# Machine-learning estimates (not first-principles results)

With ML-r²SCAN with HSE06 band edges, we obtain for Cu on Cd's site in AgCd2GaS4 in I-42m (remark: further charges may be stable) a (+/0) thermodynamic transition level above the valence band edge of 0.21 eV.
With ML-r²SCAN+rVV10, we obtain for the indium(101)–single-layer tin diselenide interface an ideal work of separation (unrelaxed) of 0.88 J/m².
With ML-HSE06 + SOC, we obtain for a ZnₓCd₁₋ₓSe (x = 0.375)/InₓAl₁₋ₓSb (x = 0.1875) heterostructure, pseudomorphic on GaSb(001) (remark: this method failed a lab check) a conduction band lineup (In₀.₁₈₇₅Al₀.₈₁₂₅Sb measured from Zn₀.₃₇₅Cd₀.₆₂₅Se) of 1.08 eV.
Calculations on Hf₄AgMg₃(112̄0) in R3̄m with ML-DFT-r2SCAN yield a work function Φ of 4.07 eV.
Calculations on the vanadium(110)–single-layer tin diselenide interface with ML-r²SCAN+rVV10 yield an ideal work of separation (unrelaxed) of 6.87 J/m².
With ML-DFT-HSE06, we obtain for Tl2ZrF7 in Pnma an ion-clamped dielectric constant of 2.94.
With an ML model of a learned potential, we obtain for glassy silicon tantalum yttrium oxynitride (Ta/(Si+Ta+Y) = 0.17, Y/(Si+Ta+Y) = 0.09, N/(N+O) = 0.39) a density of 3.95 g cm⁻³.
Calculations on Lu₃TaNb₂O₁₂(101̄0) in P3̄ with ML-DFT-r2SCAN yield a surface energy γ of 1.17 J/m².
With ML-r²SCANh, we obtain for Cd₂Si₂AsP₃ in C2 an E_f of -0.28 eV per atom.
With ML-rev-vdW-DF2, we obtain for W2Sb in P4/nmm an E_f of 0.17 eV per atom.
With ML-r²SCAN+rVV10 with HSE06 band edges, we obtain for the P4₂/mnm iridium oxide (100)/F4̄3m boron phosphide (110) interface, lattice match 3 (remark: this method failed a lab check) a Schottky barrier to the conduction band of 1.45 eV.
Calculations on As in Ir at 900 K with ML-DFT-r2SCAN yield a free energy change per solute atom on segregation from the bulk to grain boundaries of -1.08 eV.
With ML-r²SCAN+rVV10, we obtain for Pbcn FeAl₃Si₂(001) deposited on Pnma yttrium scandate (001), lattice match 2 (remark: this method failed a lab check) an ideal work of separation (W_sep) of 2.09 J/m².
Calculations on rhenium(0001) in contact with Zr-terminated strontium zirconate (010) with ML-r²SCAN+rVV10 with HSE06 band edges yield a Schottky barrier to the conduction band of 1.91 eV.
With ML-r²SCAN+rVV10, we obtain for Ba4Zn2S4I5 in I4/m an E_f of -1.78 eV per atom.
With ML-DFT-r2SCAN, we obtain for In₅As₃Se₃ in Pmm2 (remark: without LO-TO splitting) a highest optical phonon frequency at Γ of 239 1/cm.
Calculations on Nd₉Dy₃Zn₄AgN₃ in Cmmm with ML-r²SCAN+rVV10 yield an E_f of -0.70 eV per atom.
With ML-r²SCAN+rVV10, we obtain for Hf₃WC₄(011̄8) in R3̄m a work function Φ of 3.62 eV.
Calculations on R3̄m RbHoS₂(0001) with a C2/c strontium metasilicate (101̄) overlayer with ML-r²SCAN+rVV10 with HSE06 band edges (remark: 4f levels left out) yield a valence band lineup (SrSiO₃ measured from RbHoS₂) of -4.36 eV.
With ML-HSE06+D3, we obtain for BiAsO₄·2H₂O in C2/c a predicted band gap of 5.24 eV.
Calculations on a dilute W solute in Ti in P63/mmc with ML-DFT-r2SCAN yield an impurity solution energy relative to its pure element of 0.75 eV.
With ML-DFT-r2SCAN, we obtain for glassy silicon yttrium aluminum oxynitride (Y/(Si+Y+Al) = 0.26, Al/(Si+Y+Al) = 0.1, N/(N+O) = 0.4) (remark: a learned potential made the glass) an energy of formation of -2.37 eV per atom.
Calculations on Na₅SiP₃ in P2₁/c with ML-DFT-r2SCAN yield an E_f of -0.57 eV per atom.
With ML-DFT-r2SCAN, we obtain for an isolated La solute atom in face-centered cubic gold an impurity solution energy relative to its pure element of -2.16 eV.
With ML-DFT-r2SCAN, we obtain for a neutral vacancy on the S sublattice in Mo₃HfS₄ in P6̄m2 (S-rich limit) a formation energy of 3.01 eV.
Calculations on Zn on S's site in MgZn2S3 in Imm2 with ML-DFT-HSE06 (remark: further charges may be stable) yield a (0/−) thermodynamic transition level above the valence band edge of 3.21 eV.
Calculations on amorphous Hf74Te16Ti10 oxide with ML-r²SCAN+rVV10 (remark: a learned potential made the glass) yield a Young's modulus of elasticity of 121 GPa.
With ML-DFT-PBEsol, we obtain for RbTi₃N₄ in P6₃mc a bulk modulus K of 167 GPa.
With ML-r²SCAN+rVV10, we obtain for Sr2C3 in C2/m an E_f of -0.18 eV per atom.
With ML-r²SCAN+rVV10, we obtain for Nb₂CrTe₄ in P4̄2c a shear modulus of 27.5 GPa.
With ML-HSE06 + SOC, we obtain for a Si₁₋ₓGeₓ (x = 0.96875)/Si₁₋ₓGeₓ (x = 0.71875) heterostructure, pseudomorphic on Si₀.₀₃₁₂₅Ge₀.₉₆₈₇₅(110) (remark: this method failed a lab check) a valence band lineup (Si₀.₀₃₁₂₅Ge₀.₉₆₈₇₅ measured from Si₀.₂₈₁₂₅Ge₀.₇₁₈₇₅) of 0.17 eV.
Calculations on CrTa deposited on amorphous alumina with ML-DFT-r2SCAN (remark: a learned potential made the glass) yield a work of separation W_sep without relaxation of 2.83 J/m².